Estimated by a model fitted to DFT

Q: What does estimated r2SCAN+rVV10 give for the β-W(110)/YbHg(110) interface?
A: The W_sep is 2.9 J/m^2.

Task: estimate the estimated r2SCAN+rVV10 result for the MoSi2(110)/Pd13Te3(111) interface.
Answer: W_sep 3.53 J/m^2

Task: estimate the estimated r2SCAN+rVV10 result for the InPO4(001)/TlBr(110) interface.
Answer: W_sep 0.89 J/m^2

Q: What does estimated r2SCAN+rVV10 give for the Nb3Sn(111)/Li2CeP2(0001) interface (remark: this method failed a lab check: work of separation)?
A: The W_sep is 2.25 J/m^2.

Q: What does estimated r2SCAN+rVV10 give for the CaTi2O4(010)/Ca2Ge(100) interface (remark: this method failed a lab check: work of separation)?
A: The W_sep is 1.53 J/m^2.

Task: estimate the estimated r2SCAN+rVV10 result for P63/mmc Zr(10-11) on Pm-3m TiRe(110).
Answer: W_sep 4.44 J/m^2

Q: What does estimated r2SCAN+rVV10 give for P63/mmc Mg(10-11) on P6/mmm SrAg5(10-10)?
A: The W_sep is 1.72 J/m^2.

Q: What does estimated r2SCAN+rVV10 give for the SiC(110) (F-43m)/ZnSnSb2(110) interface?
A: The W_sep is 1.54 J/m^2.

Q: What does estimated r2SCAN+rVV10 give for the TiO(001)/CdP2(110) interface (remark: this method failed a lab check: work of separation)?
A: The W_sep is 1.57 J/m^2.

Task: estimate the estimated r2SCAN+rVV10 result for the Ir(111)/Ag(111) interface.
Answer: W_sep 3.24 J/m^2

Q: What does estimated r2SCAN+rVV10 give for the YAg(110)/V3Sb(110) interface?
A: The W_sep is 3.26 J/m^2.

Q: What does estimated r2SCAN+rVV10 give for the Sn(100)/Zr3AlN(021) interface?
A: The W_sep is 2.62 J/m^2.

Q: What does estimated r2SCAN+rVV10 give for the Pt2Si(112)/TiSe(10-10) interface?
A: The W_sep is 1.42 J/m^2.

Task: estimate the estimated r2SCAN+rVV10 result for the Zr3Si(100)/CoSi2(110) interface.
Answer: W_sep 4.25 J/m^2

Q: What does estimated r2SCAN+rVV10 give for the Nb3Si2(111)/RuSb2(010) interface (remark: this method failed a lab check: work of separation)?
A: The W_sep is 2.71 J/m^2.

Task: estimate the estimated r2SCAN+rVV10 result for Pm-3n Mo3Si(111) on Fm-3m K2Te(111) (remark: this method failed a lab check: work of separation).
Answer: W_sep 0.81 J/m^2

Q: What does estimated r2SCAN+rVV10 give for F-43m ZnS(110) on R-3m Sb2Te3(0001)?
A: The W_sep is 0.27 J/m^2.

Q: What does estimated r2SCAN+rVV10 give for Zn(0001) on MoSi2(001) (molybdenum disilicide structure) (remark: this method has passed no lab check, and failed one on pairs that react)?
A: The W_sep is 1.86 J/m^2.

Q: What does estimated r2SCAN+rVV10 give for Pm-3m NbIr3(111) on Pnma GeSe(100) (remark: this method failed a lab check: work of separation)?
A: The W_sep is 2.1 J/m^2.

Task: estimate the estimated r2SCAN+rVV10 result for the ScGe(010)/ZnGeAs2(110) interface (remark: this method failed a lab check: work of separation).
Answer: W_sep 1.53 J/m^2

Q: What does estimated r2SCAN+rVV10 give for the HfC(100)/Pd(100) interface?
A: The W_sep is 3.22 J/m^2.

Task: estimate the estimated r2SCAN+rVV10 result for the ThTe(110)/Ni2In3(0001) interface.
Answer: W_sep 1.73 J/m^2

Task: estimate the estimated r2SCAN+rVV10 result for the AcH2(111)/Zr3GeO8(001) interface (remark: this method failed a lab check: work of separation).
Answer: W_sep 1.93 J/m^2

Q: What does estimated r2SCAN+rVV10 give for the SiO2(101) (I-42d)/CaCd2Sb2(01-11) interface?
A: The W_sep is 2.11 J/m^2.